Actually the ML-estimated band gap of CsAsCuSe₃ is 1.3 eV.

Under ambient conditions, LiTaSe₂O₇ has an ML-estimated E_g of 4.3 electron-volts.

Slide 4: KPb2F5 at a glance
ML-estimated band gap: 5.44 eV

The ML-estimated band gap of GeS1.6V0.4 is 1.72 eV.

- Ga₀.₉₆In₁.₀₄Se₃: ML-estimated band gap ~ 2.59 eV

Yes — the room-temperature ML-estimated energy gap of Nd₀.₁Pr₀.₉InO₃ [Pnma] is 3.78 eV.

Inset: AlAs₀.₄Sb₀.₆; ML-estimated band gap = 1.19 eV.

Figure 3. Structure of Tc0.97Si0.03O2, whose ML-estimated band gap energy is 0.14 eV.

For the model, CaBiHO₃ (space group P2₁/c) gets an ML-estimated bandgap of 2.75 eV.

At room temperature the ML-estimated band-gap energy of K₂NaSc₀.₁₂Al₂.₈₈F₁₂ is approximately 10.8 electron-volts.

Re: ML-estimated bandgap of Ba2YbTa0.04Nb0.96Ce0.018O6.036
It's 4.07 electron-volts.

# ML-estimated band-gap energy of SeSn₂S₆: 2.23 electron volts

We note that TbAg₀.₁₈Cu₂.₈₂Te₃ has an ML-estimated band gap of 0.9 eV.

Bi₂Te₀.₈Se₂.₂: ML-estimated bandgap = 0.22 eV

material=Sr3MgTa2O9, property=ML-estimated band gap energy, value=4.52 eV

yeah Nb₂S₅ has an ML-estimated band gap E_g of 0.95 eV